| formula | method | remark | work of separation [J/m²] |
|---|---|---|---|
| orthorhombic GdAlO3(110) with an orthorhombic IrSi(010) overlayer | ML-r²SCAN+rVV10 | this method failed a lab check | 1.8 |
| Fm-3m HoS(100) on Pmmn Ag3Sn(100) | ML-r²SCAN+rVV10 | this method failed a lab check | 1.4 |
| P21/c Pb2O3(100) on I-42d MgGeAs2(001) | ML-r²SCAN+rVV10 | this method failed a lab check | 1.6 |
| R-3m LiPb(01-12) on P42/mnm GeO2(110) | ML-r²SCAN+rVV10 | this method failed a lab check | 1.5 |
| orthorhombic Ag3Sn(001) with a tetragonal W5Si3(100) overlayer | ML-r²SCAN+rVV10 | this method failed a lab check | 2.2 |
| trigonal Ti3O(0001) with an orthorhombic Ag3PS4(010) overlayer | ML-r²SCAN+rVV10 | this method failed a lab check | 3.3 |
| rhombohedral Sb2Te2Se(0001) with a cubic ScAl3(110) overlayer | ML-r²SCAN+rVV10 | this method failed a lab check | 1.0 |
| orthorhombic FeSe2(010) with a D0a TaNi3(001) overlayer | ML-r²SCAN+rVV10 | this method failed a lab check | 2.4 |
| rhombohedral Ti8C5(01-12) with a tetragonal CuAu(001) overlayer | ML-r²SCAN+rVV10 | this method failed a lab check | 3.4 |
| Pd7Te4(100) (P21212) with an α-Pt2Si(101) overlayer | ML-r²SCAN+rVV10 | this method failed a lab check | 2.1 |
| cubic PbSe(100) with a cubic Xe(111) overlayer | ML-r²SCAN+rVV10 | this method failed a lab check | 0.2 |
| cubic TiPtGe(110) with a fcc Pt(100) overlayer | ML-r²SCAN+rVV10 | this method failed a lab check | 4.7 |